Machine-learning estimates, not calculations

Crystal & Functional & Remark & Result \\
\hline
Fe₃O₄ (100) [Fd3̄m] deposited on ScAs (100) [Fm3̄m] & ML-predicted r2SCAN+rVV10 & - & separation work 1.51 J/m² \\
I4/mmm Pa(101) on P3121 Te(10-10) & ML-predicted r2SCAN+rVV10 & this method failed a lab check: work of separation & separation work 3.05 J/m² \\
CaCN₂ (011̄2) [R3̄m] deposited on PbS (110) [Fm3̄m] & ML-predicted r2SCAN+rVV10 & - & separation work 0.44 J/m² \\
PdCoO₂ (011̄2) [R3̄m] deposited on YGa₂ (101̄1) [P6/mmm] & ML-predicted r2SCAN+rVV10 & - & separation work 2.25 J/m² \\
Cr₅B₃ (101) [I4/mcm] deposited on KMgH₃ (100) [Pm3̄m] & ML-predicted r2SCAN+rVV10 & this method failed a lab check: work of separation & separation work 1.23 J/m² \\
SrSn (010) [Cmcm] deposited on YTaO₄ (001) [P2/c] & ML-predicted r2SCAN+rVV10 & this method failed a lab check: work of separation & separation work 0.91 J/m² \\
Ni₃Se₂ (011̄2) [R32] deposited on InGaP₂ (100) [P4̄m2] [zincblende (110)] & ML-predicted r2SCAN+rVV10 & this method failed a lab check: work of separation & separation work 1.46 J/m² \\
Ni (100) [Fm3̄m] deposited on Se (101̄0) [P3₁21] & ML-predicted r2SCAN+rVV10 & this method failed a lab check: work of separation & separation work 3.26 J/m² \\
TiN(001) on B-ended TaB2(0001) (aluminium diboride structure) & ML-predicted r2SCAN+rVV10 & this method has passed no lab check, and failed one on pairs that react & ideal work of separation (W_sep) 1.99 J/m² \\
PtCoO₂ (0001) [R3̄m] deposited on FePd (001) [P4/mmm] & ML-predicted r2SCAN+rVV10 & - & separation work 6.07 J/m² \\
InN (0001)A [P6₃mc] deposited on MgI₂ (0001) [P3̄m1] & ML-predicted r2SCAN+rVV10 & - & separation work 0.27 J/m² \\
ZnAl₂O₄ (100) [Fd3̄m] deposited on BN (100) [F4̄3m] & ML-predicted r2SCAN+rVV10 & - & separation work 3.49 J/m² \\
ScAl₃ (110) [Pm3̄m] deposited on CoGe₂ (110) [Cmce] & ML-predicted r2SCAN+rVV10 & - & separation work 2.99 J/m² \\
P21/c Pd7Se2(10-1) on Fm-3m CaO(100) & ML-predicted r2SCAN+rVV10 & this method failed a lab check: work of separation & separation work 1 J/m² \\
NbP (001) [I4₁md] deposited on IrF₃ (101̄4) [R3̄c] & ML-predicted r2SCAN+rVV10 & this method failed a lab check: work of separation & separation work 4.23 J/m² \\
Pt (111) [Fm3̄m] deposited on NdCuS₂ (001) [P2₁/c] & ML-predicted r2SCAN+rVV10 & this method failed a lab check: work of separation & separation work 1.93 J/m² \\